Calculated results with some random noise added

β-Si3N4, complex of carbon on the silicon site and titanium in place of one silicon atom by approximate HSE06 → complex binding energy, C_Si(+1) + Ti_Si(0) → C_Si–Ti_Si(+1) 0.44 eV
alpha-Al2O3 [R-3c], La occupying one Al site and substitutional Ca on the Al site side by side by approximate HSE06 → binding energy for Ca_Al(-1) + La_Al(0) → Ca_Al–La_Al(-1) 0.39 eV
4H-SiC, N on C's site next to P on C's site by approximate HSE06 → binding energy (positive if they attract) (N_C(+1) + P_C(+1) + 2 e⁻ → N_C–P_C(0)) 0.47 eV
wurtzite GaN, B on Ga's site next to Ge on Ga's site by approximate HSE06 → binding energy (positive if they attract) (Fermi level at mid-gap) 0.07 eV
β-Ga2O3 [C2/m], nearest-neighbour pair of interstitial O and the H interstitial by approximate HSE06 → binding energy of the pair in charge state +2 -0.28 eV
Hf0.5Zr0.5O2 in hafnia's polar orthorhombic form, with Hf and Zr in alternate (001) planes, complex of an Al atom occupying a Zr site and C in place of one O atom by approximate HSE06 (remark: the host may rearrange around Al_Zr–C_O(+5); Al_Zr–C_O(+5) may not be converged; the host may rearrange around Al_Zr(+1); the host may rearrange around C_O(+6); C_O(+6) may not be converged) → binding energy with the Fermi level at the host's own trapped hole's level 2.34 eV
zinc-blende GaAs [F-43m], Si_As substitution next to a Sn atom occupying a Ga site by approximate HSE06 → association energy for Si_As(-1) + Sn_Ga(+1) → Si_As–Sn_Ga(0) 0.49 eV
crystalline InGaZnO4, with Ga and Zn ordered in rows, Ga vacancy next to the Al-on-Zn substitution by approximate HSE06 (remark: the host may rearrange around Al_Zn–v_Ga(+1); Al_Zn–v_Ga can rearrange into a lower defect; the host may rearrange around v_Ga(0); v_Ga can rearrange into a lower defect) → defect-pair binding energy for Al_Zn(+1) + v_Ga(0) → Al_Zn–v_Ga(+1) 0.13 eV
diamond cubic Si, 1NN complex of a single Bi atom replacing Si with Sb substituting for Si by approximate HSE06 → association energy for Bi_Si(0) + Sb_Si(+1) + e⁻ → Bi_Si–Sb_Si(0) -0.01 eV
monoclinic HfO2, substitutional sulfur on the oxygen sublattice paired with a nitrogen atom at an interstitial site by approximate HSE06 (remark: S_O–N_i(+1) can rearrange into a lower defect; S_O–N_i can rearrange into a lower defect; N_i can rearrange into a lower defect; a level of S_O–N_i may be missing) → binding energy (positive if they attract) (S_O(0) + N_i(+1) → S_O–N_i(+1)) 0.93 eV
bixbyite In2O3 [Ia-3], Hf occupying one In site immediately neighbouring the Ge_In substitutional defect by approximate HSE06 → binding energy in the neutral charge state -0.62 eV
zinc-blende SiGe [F-43m], single Ga atom replacing Si with an extra O atom between lattice sites as its nearest neighbour, an ordered alloy by approximate HSE06 → binding energy of the complex formed via Ga_Si(-1) + O_i(0) → Ga_Si–O_i(-1) 0.24 eV
hexagonal La2O3, Al at a site normally held by La and a single La vacancy on neighbouring sites by approximate HSE06 (remark: the host may rearrange around Al_La–v_La(0); Al_La–v_La can rearrange into a lower defect; the host may rearrange around v_La(0)) → binding energy for E_F pinned at the host's own trapped hole's level -0.01 eV